- CdAsP in P41212: ML-r²SCAN+rVV10 effective mass of a hole (m*h) 0.67 mₑ
- BaNbMoP4 in Pbcm: ML-HSE estimated band gap Eg 0.00 eV
- Al0.75Ga0.25N/In0.1875Al0.8125N heterojunction on a (0001) Al0.3125Ga0.6875N substrate: ML-HSE06+SOC (remark: this method failed a lab check) electron barrier from Al0.75Ga0.25N into In0.1875Al0.8125N -0.67 eV
- La in P63/mmc, palladium dissolved at low concentration: ML-r²SCAN heat of solution with respect to the pure elemental solute -0.85 eV
- La3Ni2Cu2Si4 in Immm, neutral Si monovacancy, silicon chemical potential at its upper limit: ML-r²SCAN formation energy E_f 2.54 eV
- Ba2SrAl2As4 in C2/m, As monovacancy: ML-r²SCAN+rVV10 with HSE06 band edges (remark: further charges may be stable) ε(1+/0) − Ev 0.79 eV
- Na(110) on ZrC(110) (rock salt structure): ML-r²SCAN+rVV10 (remark: this method failed a lab check) interface separation energy 1.54 J/m2
- U2ZrSi2(3 1 0) surface in P4/mbm: ML-r²SCAN electron work function 3.43 eV
- amorphous (Ga2O3)0.835(SiO2)0.165: ML-r²SCAN+rVV10 (remark: a learned potential made the glass) ρ 4.92 g/cm^3
- PtTe contact to monolayer α-In2Se3 (tetrahedral In down): ML-r²SCAN+rVV10 unrelaxed W_sep 0.30 J/m2
- BaLa2Ni2ThO8 in P4/nbm: ML-HSE heat of formation -2.88 eV/atom
- Pb(111)–LiTaO3(11−20) interface: ML-r²SCAN+rVV10 (remark: this method failed a lab check) interface separation energy 0.40 J/m2
- SrTiO3/NaTa0.5Sb0.5O3 on AgNbO3(001): an ML model of a dielectric-dependent hybrid+SOC (remark: this method failed a lab check) electron barrier from SrTiO3 into NaTa0.5Sb0.5O3 0.80 eV
- Li4B3C5 in Pmm2: ML-r²SCAN estimated band gap Eg 0.00 eV
- CdAs2 in I4122, temperature: 300: ML-r²SCAN mean κ_lat at room temperature with no phonon–isotope scattering (r2SCAN phonon BTE) 3.5 W/(m·K)
- NbMnIrAl(1 0 0) surface in F-43m: ML-RPBE RPBE-calculated hydrogen adsorption energy ΔE_H* -0.65 eV
- CaGaAsS in R3m, substitutional Mn impurity at the Ga site, Δμ at the growth limit of lowest defect ΔHf: ML-r²SCAN with HSE06 band edges (remark: further charges may be stable) ΔHf (EF = E_VBM + Eg/2) 0.24 eV
- Hf2ON in R-3m, (0001) surface: ML-BEEF-vdW, on RPBE's structures BEEF-vdW nitrogen adsorption energy E_ads -2.03 eV
- Pd(111)–N-terminated Ta2N(0001) interface: ML-r²SCAN+rVV10 (remark: this method failed a lab check) interface separation energy 2.31 J/m2
- As(0001) contact to monolayer PtS2: ML-r²SCAN+rVV10 unrelaxed W_sep 0.28 J/m2
- In0.375Ga0.625As0.75P0.25/In0.25Ga0.75P heterojunction on a (001) GaP substrate: ML-HSE06+SOC (remark: this method failed a lab check) electron barrier from In0.375Ga0.625As0.75P0.25 into In0.25Ga0.75P 0.30 eV
- amorphous (WO3)0.82(TeO2)0.18: ML-r²SCAN+rVV10 (remark: a learned potential made the glass) elastic modulus (E) 40.2 GPa
- Ge/GaAs0.4375P0.5625 heterojunction on a (001) Si0.25Ge0.75 substrate: ML-HSE06+SOC (remark: this method failed a lab check) hole barrier from Ge into GaAs0.4375P0.5625 0.77 eV
- K3Ba3Ta2SbO12 in C2: ML-HSE estimated band gap Eg 4.77 eV